Estimated by a model fitted to DFT

crystal, space group, system, theory, remark, result
Ga1 N1, -, Hf_{Ga}–Beᵢ complex, estimated HSE06, -, complex binding energy for (Hf_{Ga}–Beᵢ)⁺³ from Hf_{Ga}⁺¹ + Beᵢ⁺² (isolated defects minus complex) -0.89 eV
Ga1 Sb1, -, "Li–vacancy pair moving on the Ga sublattice, singly positive", ML-predicted HSE06, -, migration barrier 1.23 eV
theta-Al₂O₃, -, As_{O}–In_{Al} complex, ML-HSE06, -, complex binding energy for Fermi level at the conduction band minimum (isolated defects minus complex) 0.26 eV
O1 Zn1, -, As_{O}–Na_{Zn} complex, surrogate HSE06, -, complex binding energy for (As_{O}–Na_{Zn})⁺⁵ from As_{O}⁺³ + Na_{Zn}⁻¹ + 3 h⁺ (isolated defects minus complex) 4.22 eV
hafnon (HfSiO₄), -, Mg_{Si}–N_{O} complex, ML-estimated HSE06, shallow levels aren't counted, E_CBM - E(+4/+5) 6.83 eV
BAs, F-43m, "Be migration by the vacancy mechanism, zinc-blende, on B's site, paired with a vacancy of B, charge -4", ML-estimated HSE06, -, migration barrier 3.45 eV
In1 P1, -, Ge_{In}–Feᵢ complex, ML-HSE06, -, complex binding energy for Fermi level in the middle of the gap (isolated defects minus complex) -0.21 eV
rutile TiO₂, -, "interstitial Ta (Taᵢ) diffusion, doubly positive", ML-predicted r2SCAN, -, migration barrier 1.88 eV
Cd1 Te1, -, Sc_{Cd}–Si_{Cd} complex, ML-predicted HSE06, -, complex binding energy for (Sc_{Cd}–Si_{Cd})⁺³ from Sc_{Cd}⁺¹ + Si_{Cd}⁺² (isolated defects minus complex) -0.44 eV
Nb, Im-3m, "He migration by the interstitial mechanism, bcc", ML-estimated r2SCAN, -, migration barrier 0.13 eV
molybdenite (MoS₂), P6₃/mmc, Be_{Mo}–C_{S} complex, ML-estimated HSE06, shallow levels aren't counted, E(−1/0) - E_VBM 0.72 eV
Ga1 P1, -, C_{Ga}–C_{P} complex, estimated HSE06, -, complex binding energy for (C_{Ga}–C_{P})⁰ from C_{Ga}⁺¹ + C_{P}⁻¹ (isolated defects minus complex) 0.79 eV
InGaAs2, P-4m2, "I migration by the vacancy mechanism, ordered zinc-blende, on As's site, paired with a vacancy of As, charge +3", surrogate HSE06, -, migration barrier 2.44 eV
As1 Ga1, -, Sc_{Ga}–Fᵢ complex, ML-predicted HSE06, -, complex binding energy for (Sc_{Ga}–Fᵢ)⁺¹ from Sc_{Ga}⁰ + Fᵢ⁺¹ (isolated defects minus complex) 0.35 eV
4H-SiC, -, "Ru–vacancy pair moving on the Si sublattice, net charge 0", surrogate r2SCAN, -, migration barrier 4.78 eV
rhombohedral LaAlO3, R-3c, Cd on La's site next to interstitial Fe, surrogate HSE06, -, complex binding energy for neutral defects (isolated defects minus complex) 4.2 eV
Si, -, pair made of interstitial Cl and interstitial vanadium, estimated HSE06, -, complex binding energy for (Clᵢ–vanadiumᵢ)⁰ from Clᵢ⁰ + vanadiumᵢ⁰ (isolated defects minus complex) 1.41 eV
cubic Y₂O₃, Ia-3, B_{Y}–Sc_{Y} complex, estimated HSE06, shallow levels aren't counted, E(−1/0) - E_VBM 5.14 eV
β-Si₃N₄, -, "interstitial Nb (Nbᵢ) diffusion, doubly positive", ML-predicted HSE06, -, migration barrier 0.73 eV
monoclinic ordered Hf₀.₅Zr₀.₅O₂, Pc, "F_{O}–Feᵢ complex, ordered arrangement of the alloy atoms", ML-HSE06, -, complex binding energy for (F_{O}–Feᵢ)⁺⁴ from F_{O}⁺¹ + Feᵢ⁺³ (isolated defects minus complex) -0.48 eV
Cu2O, Pn-3m, C on Cu's site next to W on Cu's site, surrogate HSE06, -, complex binding energy for neutral defects (isolated defects minus complex) 0.93 eV
cubic diamond (C), -, Br_{C}–Naᵢ complex, ML-estimated HSE06, -, complex binding energy for (Br_{C}–Naᵢ)⁻¹ from Br_{C}⁻¹ + Naᵢ⁺¹ + e⁻ (isolated defects minus complex) 2.92 eV
β-Ga₂O₃, C2/m, In_{Ga}–Zn_{Ga} complex, ML-HSE06, shallow levels aren't counted, E(−1/0) - E_VBM 0.98 eV
Mg1 O1, -, I_{O}–Li_{Mg} complex, ML-estimated HSE06, shallow levels aren't counted, E(+2/+4) - E_VBM 0.31 eV